Estimated by a model fitted to DFT

Compound & Case & Method & Pairing energy (neutral pair from neutral constituents, isolated defects minus complex) [eV] \\
\hline
theta-alumina & C at an interstitial site paired with C at an interstitial site & ML-predicted HSE06 & 2.64 \\